Surrogate-model predictions

monoclinic ZrO2, nearest-neighbor pair of a hydrogen atom at an interstitial site and sodium in place of one zirconium atom; surrogate HSE06 (remark: shallow levels aren't counted); ε(-2/-4) − E_V: 4.73 eV
baddeleyite-type HfO2, complex of Hf in place of one O atom and Zr replacing a Hf atom; estimated HSE06 (remark: shallow levels aren't counted); transition level above valence band (-2/-3): 5.66 eV
bulk hexagonal BN, nearest-neighbour pair of substitutional Si on the N site and the Cl_i defect; ML-estimated HSE06 (remark: shallow levels aren't counted); energy of the 0/-2 transition above the valence band top: 4.95 eV
zinc-blende BAs, substitutional Nb on the B site as a nearest neighbour of Sb at a site normally held by B; ML-estimated HSE06 (remark: shallow levels aren't counted); +2/+1 level relative to the VBM: 1.01 eV
Si2N2O (Cmc21), first-neighbour pair formed by substitutional F on the O site and O at a site normally held by N; ML-estimated HSE06 (remark: shallow levels aren't counted); transition level for 0/-2 relative to the VBM: 5.27 eV
cuprite Cu2O, C replacing an O atom next to a H interstitial; estimated HSE06 (remark: shallow levels aren't counted); thermodynamic 0/-1 level above the valence band: 0.71 eV
diamond cubic Si (Fd-3m), Li interstitial next to S occupying one Si site; estimated HSE06 (remark: shallow levels aren't counted); transition level for +1/0 relative to the VBM: 1.05 eV
2H-MoS2 (P63/mmc), Nb on the Mo site paired with Sn at a Mo site; ML-HSE06 (remark: shallow levels aren't counted); energy of the -2/-3 transition above the valence band top: 1.11 eV
4H-SiC, substitutional S on the Si site immediately neighbouring substitutional As on the Si site; estimated HSE06 (remark: shallow levels aren't counted); transition level above valence band (+3/+2): 1.26 eV
zinc-blende InP (F-43m), Fe_In-Se_P complex; estimated HSE06 (remark: shallow levels aren't counted); thermodynamic +1/0 level above the valence band: 0.24 eV
tetragonal SrTiO3 (I4/mcm), Mg on Ti's site next to Ni on Sr's site; ML-estimated HSE06 (remark: shallow levels aren't counted); transition level above valence band (-2/-3): 2.74 eV
β-Ga2O3 (C2/m), single H interstitial as a nearest neighbour of Ba substituting for Ga; ML-HSE06 (remark: shallow levels aren't counted); transition level above valence band (+2/+1): 0.69 eV
bixbyite indium(III) oxide, rhenium replacing indium neighboring an interstitial vanadium atom; estimated hybrid DFT (HSE06) (remark: shallow levels aren't counted); E(+3/+2) - E<sub>VBM</sub>: 1.8 eV
Hf0.5Zr0.5O2 in hafnia's polar orthorhombic form, with Hf and Zr in alternate (001) planes, Al at a site normally held by Hf immediately neighbouring an extra Cr atom between lattice sites; estimated HSE06 (remark: shallow levels aren't counted); 0/-1 charge-state transition energy above the VBM: 4.19 eV
β-Si3N4, single Ga atom replacing Si next to a single Ca atom replacing Si; estimated HSE06 (remark: shallow levels aren't counted); 0/-1 level relative to the VBM: 1.04 eV
diamond (C), Ni interstitial paired with interstitial Mn at nearest-neighbour distance; estimated HSE06 (remark: shallow levels aren't counted); (0/-1) level measured from the valence band maximum: 4.54 eV
wurtzite ZnO, Sn atom occupying a Zn site beside Mo on the Zn site; ML-predicted HSE06 (remark: shallow levels aren't counted); transition level above valence band (+5/+4): 0.28 eV
wurtzite GaN, Ti-on-Ga substitution paired with F at an interstitial site at nearest-neighbour distance; ML-estimated HSE06 (remark: shallow levels aren't counted); transition level above valence band (+2/+1): 0.23 eV
α-Al2O3, P at an Al site beside a La_Al substitution; ML-estimated HSE06 (remark: shallow levels aren't counted); ε(+3/+2) referenced to the valence band edge: 0.14 eV
hexagonal La2O3 (P-3m1), Ca_La substitution next to S in place of one O atom; surrogate HSE06 (remark: shallow levels aren't counted); position of the +1/-1 level above the VBM: 2.25 eV
wurtzite AlN, In in place of one Al atom paired with a Cr_i interstitial; surrogate HSE06 (remark: shallow levels aren't counted); location of ε(+1/0) above the valence band edge: 3.78 eV
bixbyite Y2O3, complex of a N_O substitution and substitutional N on the O sublattice; ML-HSE06 (remark: shallow levels aren't counted); 0/-2 ionization level above the VBM: 3.04 eV
InGaZnO4 (P2/m), Al_In-V_Ga complex, an ordered alloy; surrogate HSE06 (remark: shallow levels aren't counted); position of the -2/-3 level above the VBM: 1.72 eV
zinc-blende ZnSe, Si atom occupying a Se site paired with a Na atom at an interstitial site; surrogate HSE06 (remark: shallow levels aren't counted); ε(+1/0) − E_V: 0.73 eV
bulk 2H-WS2, Sr substituting for W with one Ni atom in place of a host W atom as its nearest neighbour; ML-predicted HSE06 (remark: shallow levels aren't counted); position of the 0/-1 level above the VBM: 0.52 eV
zinc-blende GaAs, Ca substituting for Ga and Mg at a site normally held by Ga on neighbouring sites; surrogate HSE06 (remark: shallow levels aren't counted); 0/-1 ionization level above the VBM: 0.07 eV
rhombohedral perovskite LaAlO3, vacant La site adjacent to a single In atom replacing Al; ML-HSE06 (remark: shallow levels aren't counted); transition level above valence band (+2/+1): 0.21 eV
ZrSiO4 (I41/amd), C_O substitutional defect next to interstitial N; surrogate HSE06 (remark: shallow levels aren't counted); -1/-3 level relative to the VBM: 4.94 eV
α-quartz SiO2, first-neighbour pair formed by substitutional C on the Si site and one Zn atom in place of a host Si atom; ML-HSE06 (remark: shallow levels aren't counted); ε(-1/-2) above the valence band maximum: 3.2 eV
rutile GeO2 (P42/mnm), Se on O's site next to interstitial Cr; surrogate HSE06 (remark: shallow levels aren't counted); transition level above valence band (+5/+4): 0.07 eV
rutile TiO2, Mn_Ti-V_Ti pair; surrogate HSE06 (remark: shallow levels aren't counted); E(-4/-5) − E_VBM: 2.07 eV